Ga3NbC4 in P-6m2, (10-10) surface by ML-r2SCAN meta-GGA → surface energy per unit area 1.1 J/m^2
NbMgAs8 in P-31c by ML-r²SCAN+rVV10 → shear modulus of elasticity 41 GPa
InBi on 3C-SiC(001) by ML-r²SCAN with HSE06 band edges (remark: this method failed a lab check) → n-type SBH 0.5 eV
monoclinic Fe2CuZn2In in C2/m by ML-DFT (PBEsol) → predicted band gap 0.0 eV
Ta2C (01-11) grown on As2Se3 (010), lattice match 2 by ML-r²SCAN+rVV10 (remark: this method failed a lab check) → ideal work of separation (W_sep) 1.9 J/m^2
cubic TlHgO(NO4) in P213 by ML-r2SCAN meta-GGA → valence-band hole effective mass 7 m_0
orthorhombic NiPdSe4(2 4 1) in Cmmm by ML-RPBE → Ead of H using RPBE 0.1 eV
triclinic C24H18Te6 in P-1 by ML-r²SCAN+rVV10 → valence-band hole effective mass 1.9 m_0
CeO2 (111) covered by Hf (10-10) by ML-r²SCAN+rVV10 with HSE06 band edges (remark: this method failed a lab check) → n-type SBH 0.7 eV
triclinic C13H12NaTa3O3 in P-1 by ML-r²SCAN+rVV10 → electron effective mass m* 6 m_0
Ba (110) bonded to Ta-terminated Ta2AlC (0001) by ML-r²SCAN+rVV10 (remark: this method failed a lab check) → separation work 2.0 J/m^2
Zr2Si (101) grown on tetragonal CdP2 (001) by ML-r²SCAN+rVV10 (remark: this method failed a lab check) → ideal work of separation (W_sep) 1.9 J/m^2
triclinic VCu3Fe7GeO16 in P1 by ML-r²SCAN+U → bulk modulus K 162 GPa
trigonal Li4B3C5 in P312 by ML-r2SCAN meta-GGA → shear modulus of elasticity 140 GPa
monoclinic Cs2Sr3Se4 in P2 by ML-HSE06, on the structure from r²SCAN → electronic contribution to the relative permittivity at the HSE06 level 3.9
monoclinic Sr4Al3Co2B9O24(2 0 -1) in P21, from the bulk band edges by ML-HSE06 hybrid DFT → ionisation energy 6.6 eV